Formula & Space group & Functional & Remark & Highest optical phonon frequency at Γ [cm^-1] \\
\hline
Mn2SiO3Br2 & No. 87 & ML-r2SCAN & without LO-TO splitting & 1031 \\
YNiSi2 & No. 63 & ML-r2SCAN & without LO-TO splitting & 423 \\
rubidium fluoride & No. 225 & ML-r2SCAN & without LO-TO splitting & 153 \\
Sr3B2S6 & No. 15 & ML-r2SCAN+rVV10 & without LO-TO splitting & 871 \\
Ag2GaBO4 & R-3m & ML-r2SCAN & without LO-TO splitting & 1000 \\
Na5PuO6 & C2/m & ML-r2SCAN+U & without LO-TO splitting & 667 \\
LaNiB3O7 & Aem2 & ML-r2SCAN+U & without LO-TO splitting & 1179 \\
Ra3Y4O9 & R-3 & ML-r2SCAN+U & without LO-TO splitting & 640 \\
Mg3NiPd12B2 & No. 160 & ML-r2SCAN & without LO-TO splitting & 504 \\
Li2C2O4N8·3H2O & No. 5 & ML-r2SCAN & without LO-TO splitting & 3648 \\
Sr8AsP3N12 & No. 1 & ML-r2SCAN & without LO-TO splitting & 1047 \\
Hf11PO24 & No. 1 & ML-r2SCAN+U & without LO-TO splitting & 884 \\
Ac2Zr2O7 & No. 227 & ML-PBE0 & without LO-TO splitting & 737 \\
Ba2Y2O5 & No. 12 & ML-r2SCANh & without LO-TO splitting & 542 \\
Bi5MoRu2O14 & No. 160 & ML-r2SCAN+U & without LO-TO splitting & 768 \\
Rb2Cd2Be3F12 & P213 & ML-r2SCAN & without LO-TO splitting & 911 \\